monoclinic BrCsORb₂ (Pm); ML-r2SCAN+rVV10; mean electron effective mass 0.39 electron masses
Ba6ZrI11Br3 (C2/m); ML-r2SCAN+rVV10; mean electron effective mass 3.9 electron masses
Ag2HgSnS4 (Pmn21); ML-r2SCAN+rVV10; mean electron effective mass 0.110 electron masses
Sr2AuF6 (Cmce); ML-r²SCAN; mean electron effective mass 18.1 electron masses
monoclinic CaLi₂O₆PdSn (P2₁); ML-r²SCAN; mean electron effective mass 2.40 electron masses
monoclinic CrF₆Na₃ (P2₁/c); ML-r2SCAN+U; mean electron effective mass 13.6 electron masses
tetragonal Ca₅Se₄Te (I4/m); ML-r2SCAN+rVV10; mean electron effective mass 0.40 electron masses
rhombohedral GaNbO₁₀Sc₄ (R3̄); ML-r²SCAN; mean electron effective mass 4.2 electron masses